# A fitted model's guesses (not simulated directly)

| crystal | space group | method | c-axis hole mass mh,c [mₑ] |
|---|---|---|---|
| AlYTeS2 | P-3m1, no. 164 | ML-r²SCAN+rVV10 | 3.1 |
| Na2MnS2 | Ibam | ML-r²SCAN+rVV10 | 2.28 |
| CuC6H5 | Cmcm, no. 63 | ML-r²SCAN+rVV10 | 1.06 |
| NbO5P | Pnma, no. 62 | ML-r2SCAN | 6.8 |
| VInBr3 | Pnma, no. 62 | ML-r²SCAN+U | 8.9 |
| YAuAs2Te6 | P-31c | ML-r²SCAN+rVV10 | 0.81 |
| C8H16B4O2 | P-42m, no. 111 | ML-r²SCAN+rVV10 | 7.0 |
| K2Pt3USe6 | Fmmm | ML-r²SCAN+rVV10 | 3.0 |